According to ML-DFT (r2SCAN), IrGa on BeTe(001) has an interface energy E_int of 0.79 J m-2. At the ML-DFT (r2SCAN) level, Zr3In in contact with Ge (111) shows an interface energy E_int of -0.63 J m-2. According to ML-DFT (r2SCAN), LaGa2 in contact with BeTe (110) has an interface energy E_int of -0.29 J m-2. According to ML-DFT (r2SCAN), YSb in contact with Ga2AsP (110) has an interface energy E_int of 0.41 J m-2. At the ML-DFT (r2SCAN) level, NbH2 in contact with c-BN (001) shows an interface energy E_int of 3.34 J m-2. At the ML-DFT (r2SCAN) level, ScNiSi on O-terminated diamond(111) shows an interface energy E_int of -5.48 J m-2. According to ML-DFT (r2SCAN), ErPt2 in contact with AlN (000-1) has an interface energy E_int of 1.50 J m-2. At the ML-DFT (r2SCAN) level, Y3Si5 on 4H-SiC(000-1) shows an interface energy E_int of 1.61 J m-2. At the ML-DFT (r2SCAN) level, CuS2 in contact with AlP (001) shows an interface energy E_int of -0.06 J m-2. At the ML-DFT (r2SCAN) level, Sc3CoC4 in contact with InAlP2 (001) shows an interface energy E_int of -0.42 J m-2. According to ML-DFT (r2SCAN), Hf2Ga in contact with ZnO (000-1) has an interface energy E_int of -5.34 J m-2. According to ML-DFT (r2SCAN), Nb3Au in contact with GaN (0001) has an interface energy E_int of 0.78 J m-2.